Estimated by a model fitted to DFT

wurtzite gallium nitride (space group P63mc), Sn_{Ga}-Li_{Ga} complex | surrogate HSE06 hybrid DFT | pair binding energy (neutral defects, energy cost of separating the pair): 3.23 eV
quartz (silica) (space group P3221), Cu_{i}-Ge_{Si} complex | surrogate HSE06 hybrid DFT | pair binding energy ((Ge_{Si}–Cu_{i})[+1] formed from Ge_{Si}[0] + Cu_{i}[+1], energy cost of separating the pair): 0.1 eV
α-quartz GeO2 (space group P3121), C on O's site next to Y on Ge's site | estimated HSE06 hybrid DFT | pair binding energy ((C_{O}–Y_{Ge})[+1] formed from C_{O}[+2] + Y_{Ge}[-1], energy cost of separating the pair): 2.78 eV
wurtzite aluminum nitride, Cl_{i}-Li_{Al} complex | ML-HSE06 hybrid DFT | pair binding energy ((Li_{Al}–Cl_{i})[0] formed from Li_{Al}[-1] + Cl_{i}[+1], energy cost of separating the pair): 2.13 eV
bixbyite yttrium oxide, La_{Y}-Hf_{Y} complex | surrogate HSE06 hybrid DFT | pair binding energy (neutral defects, energy cost of separating the pair): 0.16 eV
IGZO (InGaZnO4) (space group P2/m), O_{i}-V_{Zn} complex, alloy in an ordered configuration | surrogate HSE06 hybrid DFT | pair binding energy (neutral defects, energy cost of separating the pair): 1.99 eV
α-Al2O3 (space group R-3c), C on Al's site next to interstitial Li | surrogate HSE06 hybrid DFT | pair binding energy ((C_{Al}–Li_{i})[-2] formed from C_{Al}[-3] + Li_{i}[+1], energy cost of separating the pair): 2.75 eV
bixbyite indium oxide (space group Ia-3), Zr_{In}-Si_{O} complex | surrogate HSE06 hybrid DFT | pair binding energy ((Si_{O}–Zr_{In})[+1] formed from Si_{O}[0] + Zr_{In}[+1], energy cost of separating the pair): 0.13 eV
monoclinic zirconia (space group P21/c), P_{O}-Al_{Zr} complex | ML-predicted HSE06 hybrid DFT | pair binding energy ((Al_{Zr}–P_{O})[-2] formed from Al_{Zr}[-1] + P_{O}[-1], energy cost of separating the pair): 0.56 eV
zircon (ZrSiO4), Cl_{i}-Mg_{Zr} complex | surrogate HSE06 hybrid DFT | pair binding energy ((Mg_{Zr}–Cl_{i})[+1] formed from Mg_{Zr}[0] + Cl_{i}[+1], energy cost of separating the pair): 1.8 eV
monoclinic HfO2 (space group P21/c), Fe on Hf's site next to Sn on Hf's site | ML-estimated HSE06 hybrid DFT | pair binding energy (E_F at midgap, energy cost of separating the pair): 0.01 eV
rutile SnO2 (space group P42/mnm), In on Sn's site next to Si on Sn's site | ML-estimated HSE06 hybrid DFT | pair binding energy ((In_{Sn}–Si_{Sn})[0] formed from In_{Sn}[0] + Si_{Sn}[0], energy cost of separating the pair): 0.72 eV
4H-silicon carbide, Cr_{i}-Cl_{C} complex | ML-estimated HSE06 hybrid DFT | pair binding energy (E_F at the CBM, energy cost of separating the pair): 1.36 eV
diamond (carbon), Fe_{i}-Si_{C} complex | estimated HSE06 hybrid DFT | pair binding energy (neutral defects, energy cost of separating the pair): 0.38 eV
diamond cubic Si (space group Fd-3m), interstitial Cr next to interstitial K | estimated HSE06 hybrid DFT | pair binding energy (E_F at midgap, energy cost of separating the pair): -0.14 eV
hafnium silicate (HfSiO4) (space group I41/amd), La_{Hf}-Be_{Si} complex | ML-predicted HSE06 hybrid DFT | pair binding energy (E_F at midgap, energy cost of separating the pair): -0.66 eV